Estimated by a model fitted to DFT

{"formula": "P42/mnm IrO2(100) on P63/mmc Nb2GaC(10-10)", "xc": "surrogate r2SCAN+rVV10", "work of separation [J/m²]": 3.16}